## Sb(0001)/CaWO₄(112) interface
ML-r²SCAN+rVV10 results
remark: this method failed a lab check
work of separation: 0.31 J/m²

## As(BF₄)F₄ in P2₁/c, neutral boron vacancy (VB), B-rich regime
ML-r²SCAN+rVV10 results
formation energy: 12.83 eV

## AgCdAlF6 in Pnma
ML-r2SCAN meta-GGA results
electronic permittivity by r2SCAN: 2.37

## CaHf₀.₅Zr₀.₅O₃/PbTiO₃ heterostructure on a (001) CaTiO₃ substrate
an ML model of a dielectric-dependent hybrid with spin–orbit coupling results
remark: this method failed a lab check
electron barrier from the first layer into the second: -2.50 eV

## Ge₀.₄Zr₀.₆O₂/4H-SiC interface
ML-r²SCAN with hybrid band edges results
remark: a learned potential made the glass; this method failed a lab check
electron barrier: 0.62 eV

## amorphous SiO₂-Al₂O₃ (molar ratio 87.6:12.4)
ML-r²SCAN+rVV10 results
remark: a learned potential made the glass
density: 2.31 g/cm³

## Tb2O3 in Ia-3, at 300 K
ML-r2SCAN meta-GGA results
isotopically pure lattice thermal conductivity: 12.4 W/(m K)

## Li₄PdIrO₆ in C2
ML-r2SCAN meta-GGA results
remark: without LO-TO splitting
highest zone-center phonon: 629 cm-1

## Ag₃AlCl₂F₆ in P1
ML-HSE06 hybrid DFT results
estimated band gap: 0.77 eV

## amorphous Ta₀.₆₉Y₀.₂Si₀.₀₆Zr₀.₀₅O₁.₂₂N₀.₆₈
ML-r²SCAN with HSE06's shift results
remark: a learned potential made the glass; this method failed a lab check
estimated Tauc gap: 3.46 eV

## Mg₁₂Ru₂Rh₁₄C₃N₂₁ in R3m
ML-HSE06 hybrid DFT results
estimated band gap: 0.00 eV

## Ga₀.₆Hf₀.₄O₁.₇/Si interface
ML-r²SCAN with hybrid band edges results
remark: a learned potential made the glass; this method failed a lab check
electron barrier: 0.40 eV

## Na3LiHf2I12 in R-3
ML-r²SCAN+rVV10 results
hole mass: 1.87 m_e

## KHg₂O₂I in P6₂22
ML-r²SCAN and r²SCAN+rVV10 results
static dielectric constant: 8.7

## In₀.₃₇₅Al₀.₆₂₅As₀.₇₅P₀.₂₅/Al₀.₇₅In₀.₂₅As heterostructure on a (001) InP substrate
ML-HSE06 with spin–orbit coupling results
remark: this method failed a lab check
hole barrier from the first layer into the second: -0.02 eV

## Ga₀.₅₆₂₅Al₀.₄₃₇₅N/Zn₀.₈₁₂₅Cd₀.₁₈₇₅O heterostructure on a (0001) Mg₀.₀₆₂₅Zn₀.₉₃₇₅O substrate
ML-HSE06 with spin–orbit coupling results
remark: this method failed a lab check
hole barrier from the first layer into the second: -0.32 eV

## Na4MnPtO6 in C2
ML-r²SCAN+U results
hole mass: 5.9 m_e

## Mg₂Rh₃In in Cmmm, (130) facet
ML-r2SCAN meta-GGA results
surface energy: 1.75 J/m2

## C₁₂H₈Br₂MnN₄ in Pnnm, temperature: 300
ML-r²SCAN+rVV10 results
mean lattice thermal conductivity with one isotope of each element at 300 K by the Boltzmann equation in r2SCAN: 1.49 W/(m K)

## P-62m TaN(10-10) on P63mc MgTe(10-10)
ML-r²SCAN+rVV10 results
remark: this method failed a lab check
work of separation: 1.79 J/m²

## Cu₂TiSe₃ in C2/m, selenium-site chlorine (ClSe)
ML-r²SCAN with HSE06 band edges results
remark: further charges may be stable
transition level above valence band (+1/0): 0.68 eV

## Cr₃Zr electrode on ZrO₂
ML-r2SCAN meta-GGA results
remark: a learned potential made the glass; this method failed a lab check
effective work function: 3.82 eV

## Cu₂Au₃ in Immm, (112) facet
ML-r2SCAN meta-GGA results
work function: 4.98 eV

## film of Fd3̄m TiW(100) [bcc (100)] on Pm3̄m TiRu(110)
ML-r²SCAN+rVV10 results
remark: this method failed a lab check
work of separation: 4.47 J/m²

## In₀.₀₆₂₅Al₀.₉₃₇₅As₀.₂₅P₀.₇₅/Al₀.₂₅Ga₀.₇₅As₀.₉₃₇₅P₀.₀₆₂₅ heterostructure on a (001) GaAs substrate
ML-HSE06 with spin–orbit coupling results
remark: this method failed a lab check
electron barrier from the first layer into the second: 0.40 eV

## Y₂(CO₃)₃ (diyttrium tricarbonate) in I2₁3, oxygen-site fluorine (FO), Δμ at the growth limit of lowest defect ΔHf
ML-r²SCAN with HSE06 band edges results
remark: further charges may be stable
formation energy with Fermi level in mid gap: 1.88 eV

## Ca2CdSb2 in P21/c
ML-r²SCAN+rVV10 results
hole mass: 0.38 m_e

## ordered NbW₀.₅Mo₀.₅ in Fm3̄m, (210) facet
ML-r2SCAN meta-GGA results
surface energy: 3.15 J/m2

## Ge5O2(AsO4)2 in P-1, (10-1) surface, from the bulk band edges
ML-HSE06 hybrid DFT results
ionization potential: 6.20 eV

## ZrC (zirconium(IV) carbide) in Fm3̄m, V_C migration, path: the easiest
ML-r²SCAN on a learned potential's paths results
migration barrier: 4.24 eV

## amorphous SiO₂-CaO (molar ratio 64:36)
ML-r²SCAN+rVV10 results
remark: a learned potential made the glass
Young's modulus: 68 GPa

## AlSiP in P3m1, phosphorus-site oxygen (OP)
ML-r²SCAN with HSE06 band edges results
remark: further charges may be stable
transition level above valence band (0/-1): 1.36 eV